Machine-learning estimates, not calculations

When the +4 state of vacancy-mediated Ta_Si (V_Si partner) in SiC (3C) is calculated with ML-r2SCAN, the migration enthalpy is 5.31 eV.
We ran ML-estimated HSE06 on P on the O sublattice and Si occupying one Zr site on neighbouring sites in Hf0.5Zr0.5O2 in hafnia's polar orthorhombic form, with Hf and Zr in alternate (001) planes and found that its energy released by the reaction P_O(+1) + Si_Zr(0) → P_O–Si_Zr(+1) is 1.91 eV.
We ran ML-estimated HSE06 on I at a site normally held by O as a nearest neighbour of a single Si atom replacing Zr in monoclinic ZrO2 (remark: shallow levels aren't counted) and found that its thermodynamic +1/-1 level above the valence band is 4.62 eV.
When Ca on Ti's site next to Si on O's site in rutile (TiO2) is calculated with estimated HSE06, the pair binding energy for a Fermi level at mid-gap is 1.13 eV.
We ran ML-predicted HSE06 on the 0 state of Se(i) in HfO2 (polar orthorhombic) and found that its migration barrier is 1.06 eV.
When the 1NN complex of a single Na interstitial with Be at a site normally held by Ga in zinc-blende GaSb is calculated with surrogate HSE06, the binding energy with the Fermi level at mid-gap is 0.26 eV.
When the nearest-neighbour configuration of the Sb-on-Si substitution and Cr at an interstitial site in Si-I is calculated with ML-HSE06, the fixed-charge binding energy for Sb_Si(+1) + Cr_i(+1) → Sb_Si–Cr_i(+2) is -0.36 eV.
When the Al_C-Na_i pair in diamond (C) is calculated with surrogate HSE06, the binding energy with pair and constituents neutral is 5.73 eV.
When an extra, interstitial O atom beside Br at an O site in β-Ga2O3 is calculated with ML-HSE06 (remark: shallow levels aren't counted), the ε(+2/+1) measured down from the conduction band edge is 3.22 eV.
We ran ML-estimated HSE06 on Ag on Ge's site next to interstitial N in quartz-type GeO2 (remark: shallow levels aren't counted) and found that its ε(+1/0) referenced to the valence band edge is 1.72 eV.
We ran ML-predicted HSE06 on Si on O's site next to Y on Al's site in α-Al2O3 and found that its binding energy of the complex formed via Si_O(+2) + Y_Al(0) → Si_O–Y_Al(+2) is 1.02 eV.
We ran ML-predicted HSE06 on Nb on W's site next to Sb on W's site in bulk 2H-WSe2 and found that its binding energy, neutral complex from neutral partners is -0.18 eV.
When Y on the Ga site next to a Ga_i interstitial in wurtzite GaN (P63mc) is calculated with ML-HSE06 (remark: shallow levels aren't counted), the +1/-1 ionization level above the VBM is 3.1 eV.
We ran ML-estimated HSE06 on the nearest-neighbour pair of the Cl_i defect and Zn on the Al sublattice in wurtzite AlN (P63mc) and found that its binding energy evaluated at the conduction band's bottom is -0.08 eV.
When the first-neighbour pair formed by one Sn atom in place of a host Si atom and a vacancy on the O sublattice in alpha-quartz SiO2 is calculated with ML-HSE06 (remark: shallow levels aren't counted), the ε(0/-1) above the valence band maximum is 6.23 eV.
We ran ML-estimated HSE06 on a Be atom occupying a Si site paired with Sn substituting for Ge in zinc-blende SiGe (F-43m) (an ordered alloy) and found that its binding energy at E_F = the valence band's top is 0.03 eV.
We ran ML-predicted HSE06 on the S_O-W_In complex in bixbyite In2O3 and found that its fixed-charge binding energy for S_O(0) + W_In(+3) → S_O–W_In(+3) is -0.03 eV.
We ran estimated HSE06 on a complex of Cl substituting for O and an In_Si substitution in orthorhombic Si2N2O and found that its neutral-state association energy is 5.57 eV.
We ran surrogate r2SCAN on germanium hopping via vacancies in ZnO (P63mc) (wurtzite, on Zn's site, paired with a vacancy of Zn, charge -2) and found that its hopping barrier for long-range diffusion is 1.31 eV.
We ran ML-estimated HSE06 on a complex of Si in place of one Al atom and a Ta atom occupying an Al site in cubic AlAs and found that its binding energy (positive if they attract) (Si_Al(+1) + Ta_Al(+1) → Si_Al–Ta_Al(+2)) is -0.26 eV.
We ran surrogate HSE06 on Sn on Mo's site next to Ti on Mo's site in bulk 2H-MoS2 (remark: shallow levels aren't counted) and found that its transition level for 0/-1 relative to the VBM is 0.07 eV.
When iodine in place of one fluorine atom paired with nitrogen replacing a fluorine atom in fluorite CaF2 is calculated with ML-HSE06, the energy released by the reaction I_F(0) + N_F(+1) → I_F–N_F(+1) is 2.12 eV.
When Si_Cd bound to a nearest-neighbour Cd vacancy [0] in CdTe (F-43m) (zinc-blende) is calculated with surrogate HSE06, the long-range migration barrier is 2.08 eV.